{"formula": "V7Sb7Se8", "sg": "Pnma, orthorhombic", "xc": "ML-r2SCAN and r2SCAN+rVV10", "optical dielectric constant": 20.7}
{"formula": "SrB2Se4", "sg": "P21/c, monoclinic", "xc": "ML-r2SCAN and r2SCAN+rVV10", "optical dielectric constant": 5.89}